Surrogate-model predictions (not calculations).

With ML-r²SCAN+U, we obtain for the (110) surface of TcO2 in I4/m an ionization energy of 6.05 eV. With ML-HSE06 + spin-orbit coupling, we obtain for Ge/Al0.375Ga0.625As0.75Sb0.25 on InP(001) (remark: this method failed a lab check) a valence band offset (first layer relative to the second layer) of 0.57 eV. With ML-DFT-r2SCAN, we obtain for paraelectric Sn2P2S6 (temperature: 300) an isotopically pure average lattice thermal conductivity at 300 K (r2SCAN, BTE) of 0.50 W m-1 K-1. With ML-DFT-r2SCAN, we obtain for tetragonal Sr4Bi2O in I4/mmm a high-frequency dielectric constant ε_∞ of 8.2. With ML-DFT-r2SCAN, we obtain for non-crystalline Fe0.9P0.08Co0.02 (remark: a learned potential made the glass) a ρ of 7.44 g/cm³. Calculations on the In0.6875Al0.3125As0.6875Sb0.3125/InAs interface, strained to InAs (001) with ML-HSE06 + spin-orbit coupling (remark: this method failed a lab check) yield a conduction band offset (second layer relative to the first layer) of -0.51 eV. Calculations on orthorhombic LaRu2Ga2 in Immm with ML-DFT-r2SCAN yield a modulus of rigidity of 35.5 GPa. Calculations on rhombohedral K2Mo9P11 in R-3 with ML-DFT-HSE06 yield a predicted band gap E_g of 0.00 eV. Calculations on triclinic Sr8Ga3 in P-1 with ML-DFT-r2SCAN yield a heat of formation of -0.28 eV atom⁻¹. With an ML model of a dielectric-dependent hybrid + spin-orbit coupling, we obtain for the Sr0.5Ca0.5Zr0.5Ti0.5O3/BiScO3 interface, strained to K0.5Ag0.5Ta0.75Sb0.25O3 (001) (remark: this method failed a lab check) a valence band offset (first layer relative to the second layer) of -1.15 eV. With ML-r²SCAN+rVV10, we obtain for amorphous Si70H23P7 oxide (remark: a learned potential made the glass) a tensile modulus of 58 GPa. With ML-DFT-r2SCAN, we obtain for hexagonal Zr4SnC2S in P-6m2 a heat of formation of -1.20 eV atom⁻¹. Calculations on rhombohedral RbBiBe2Br8 in R-3 with ML-r²SCAN+rVV10 yield a hole mass of 5.6 mₑ. With ML-DFT-r2SCAN, we obtain for a neutral Se vacancy in Cu2MgSiSe4 in Pmn21 (Se-rich) a defect formation energy of 2.89 eV. With an ML model of a learned potential, we obtain for Ge0.51S0.31Sb0.1As0.08 glass a ρ of 4.29 g/cm³. With ML-r²SCAN+rVV10 with HSE06 band edges, we obtain for a tetragonal ZrO2(001)/Ta3N5(001) heterostructure a valence band offset (film relative to the substrate) of -2.41 eV.